Estimated by a model fitted to DFT

Calculations on Bi₄O₇ (010) covered by Pt₃Ge₂ (100) with surrogate r²SCAN+rVV10 (remark: this method failed a lab check: work of separation) yield a work of separation of 1.1 J/m².
Calculations on P63/mmc WSe2(0001) on Pmc21 InGaN2(010) [wurtzite (10-10)] with surrogate r²SCAN+rVV10 yield a work of separation of 0.67 J/m².
Calculations on Mo₃Si (100) covered by Hf₃Te₂ (001) with surrogate r²SCAN+rVV10 yield a work of separation of 1.29 J/m².
Calculations on Nb (100) covered by NiS (02-21) with surrogate r²SCAN+rVV10 yield a work of separation of 4.01 J/m².
With surrogate r²SCAN+rVV10, we obtain for YbSi₂ (11-20) covered by Be (0001) a work of separation of 1.74 J/m².
Calculations on NaAlF₄ (010) covered by Cu₆Sn₅ (001) with surrogate r²SCAN+rVV10 (remark: this method failed a lab check: work of separation) yield a work of separation of 0.35 J/m².
With surrogate r²SCAN+rVV10, we obtain for PtGe₂ (101) covered by NbP (101) a work of separation of 2.5 J/m².
With surrogate r²SCAN+rVV10, we obtain for NaLuS₂ (10-14) covered by FeCo (110) (remark: this method failed a lab check: work of separation) a work of separation of 1.48 J/m².
With surrogate r²SCAN+rVV10, we obtain for Pt (111) covered by V (100) a work of separation of 5.63 J/m².
Calculations on RbI (100) covered by CaO₂ (001) with surrogate r²SCAN+rVV10 yield a work of separation of 0.25 J/m².
Calculations on P41212 SiO2(100) on Fm-3m Tl2PtCl6(110) with surrogate r²SCAN+rVV10 yield a work of separation of 1.08 J/m².
With surrogate r²SCAN+rVV10, we obtain for a TiN (001)/YTaO₄ (−111) stack (remark: this method failed a lab check: a work of adhesion's change between two substrates) a work of separation of 1.14 J/m².